Compound & Method & Remark & n-type barrier height [eV] \\
\hline
film of Au(111) [Fm$\bar{3}$m] on Cd$_{2}$GeAs$_{4}$(100) [Pnma] & ML-r2SCAN+rVV10 with HSE06 band edges & this method failed a lab check & 0.59 \\
film of VTc(110) [Pm$\bar{3}$m] on AlN(11$\bar{2}$0) [P6$_{3}$mc] & ML-r2SCAN+rVV10 with HSE06 band edges & this method failed a lab check & 2.60 \\
film of TiAl(101) [P4/mmm] on ZnAs$_{2}$(100) [P2$_{1}$/c] & ML-r2SCAN+rVV10 with HSE06 band edges & this method failed a lab check & 0.48 \\
Pm-3m SrMg(110) on R3m MoS2(0001) & ML-r2SCAN+rVV10 with HSE06 band edges & this method failed a lab check & 0.43 \\
P4/mmm TiAl(110) on Cmc21 HfGeTe4(010) & ML-r2SCAN+rVV10 with HSE06 band edges & this method failed a lab check & 0.30 \\
film of MgAu(110) [Pm$\bar{3}$m] on AlGaAs$_{2}$(112) [P$\bar{4}$m2] [zincblende (110)], lattice match 3 & ML-r2SCAN+rVV10 with HSE06 band edges & this method failed a lab check & 0.97 \\
Fm-3m Pt(111) on Ia-3 La2O3(110) & ML-r2SCAN+rVV10 with HSE06 band edges & this method failed a lab check & 2.65 \\
Pnma CoB(001) on P63mc CdS(11-20) & ML-r2SCAN+rVV10 with HSE06 band edges & this method failed a lab check & 0.18 \\
Pnma Ir3Si4(100) on Pm-3m LaAlO3(100) & ML-r2SCAN+rVV10 with HSE06 band edges & this method failed a lab check & 0.84 \\
film of Nb$_{4}$O$_{5}$(100) [P4$_{2}$/nmc] on BaO$_{2}$(001) [I4/mmm] & ML-r2SCAN+rVV10 with HSE06 band edges & this method failed a lab check & 2.34 \\
Fm-3m LaS(100) on F-43m AlAs(110) & ML-r2SCAN+rVV10 with HSE06 band edges & this method failed a lab check & 0.84 \\
film of HoMg(100) [Pm$\bar{3}$m] on TmOI(001) [P4/nmm] & ML-r2SCAN+rVV10 with HSE06 band edges & this method failed a lab check; 4f levels left out & 0.38 \\
film of In(101) [I4/mmm] on RbLaSe$_{2}$(10$\bar{1}$4) [R$\bar{3}$m] & ML-r2SCAN+rVV10 with HSE06 band edges & this method failed a lab check & 0.90 \\
film of PtTe(0001) [R$\bar{3}$m] on CuInTe$_{2}$(001) [I$\bar{4}$2d] & ML-r2SCAN+rVV10 with HSE06 band edges & this method failed a lab check & 0.35 \\
Fm-3m Ag(111) on Cm B4C(010) & ML-r2SCAN+rVV10 with HSE06 band edges & this method failed a lab check & 2.38 \\
film of Ra(111) [Im$\bar{3}$m] on Y$_{2}$MoO$_{6}$(110) [C2/c] & ML-r2SCAN+rVV10 with HSE06 band edges & this method failed a lab check & 0.29 \\
I4/mcm Fe2B(101) on Fm-3m CaF2(111) & ML-r2SCAN+rVV10 with HSE06 band edges & this method failed a lab check & 3.09 \\
film of Ti$_{2}$O$_{3}$(11$\bar{2}$0) [R$\bar{3}$c] on Mg$_{3}$BN$_{3}$(10$\bar{1}$0) [P6$_{3}$/mmc] & ML-r2SCAN+rVV10 with HSE06 band edges & this method failed a lab check & 0.50 \\
film of Au(110) [Fm$\bar{3}$m] on ScNbO$_{4}$(010) [P2/c] & ML-r2SCAN+rVV10 with HSE06 band edges & this method failed a lab check & 1.65 \\
film of TmMg(110) [Pm$\bar{3}$m] on Sr$_{2}$In$_{2}$O$_{5}$(100) [Ima2] & ML-r2SCAN+rVV10 with HSE06 band edges & this method failed a lab check; 4f levels left out & -0.15 \\
film of MgB$_{2}$(10$\bar{1}$1) [P6/mmm] on SrCO$_{3}$(100) [Pnma] & ML-r2SCAN+rVV10 with HSE06 band edges & this method failed a lab check & 1.91 \\
film of Sn(101) [I4$_{1}$/amd] on Cs$_{2}$PtC$_{2}$(10$\bar{1}$0) [P$\bar{3}$m1] & ML-r2SCAN+rVV10 with HSE06 band edges & this method failed a lab check & 1.47 \\
Pmmn Ag3Sn(001) on Pm-3m RbCaF3(100) & ML-r2SCAN+rVV10 with HSE06 band edges & this method failed a lab check & 3.55 \\
film of TaB(001) [Cmcm] on CdSnP$_{2}$(110) [I$\bar{4}$2d] & ML-r2SCAN+rVV10 with HSE06 band edges & this method failed a lab check & 0.40 \\
film of Mn$_{5}$Ge$_{3}$(0001) [P6$_{3}$/mcm] on SrZnO$_{2}$(101) [Pnma] & ML-r2SCAN+rVV10 with HSE06 band edges & this method failed a lab check & 1.01 \\
film of Au(111) [Fm$\bar{3}$m] on InOF(101) [Fddd] & ML-r2SCAN+rVV10 with HSE06 band edges & this method failed a lab check & 0.42 \\
film of Nb(110) [Im$\bar{3}$m] on ZnGa$_{2}$O$_{4}$(111) [Fd$\bar{3}$m], lattice match 2 & ML-r2SCAN+rVV10 with HSE06 band edges & this method failed a lab check & 0.11 \\
Cmcm TiSi2(010) on Pnnm Bi2O2S(021) & ML-r2SCAN+rVV10 with HSE06 band edges & this method failed a lab check & -0.54 \\
film of Cu$_{2}$SnTe$_{3}$(121) [Imm2] on NiTiO$_{3}$(0001) [R$\bar{3}$] & ML-r2SCAN+rVV10 with HSE06 band edges & this method failed a lab check & 1.85 \\
film of In(101) [I4/mmm] on SrTe(100) [Fm$\bar{3}$m] & ML-r2SCAN+rVV10 with HSE06 band edges & this method failed a lab check & 0.89 \\
film of SrTl(110) [Pm$\bar{3}$m] on Ba$_{3}$MgNb$_{2}$O$_{9}$(0001) [P$\bar{3}$m1] & ML-r2SCAN+rVV10 with HSE06 band edges & this method failed a lab check & 0.21 \\
film of NbN(10$\bar{1}$0) [P$\bar{6}$m2] on Ga$_{2}$S$_{3}$(010) [Cc] & ML-r2SCAN+rVV10 with HSE06 band edges & this method failed a lab check & 2.01 \\